Compound	Functional	Spacing [Å]
interface between AgMg(110) and V2C(111) (ζ-Fe2N type)	ML-r2SCAN+rVV10	1.58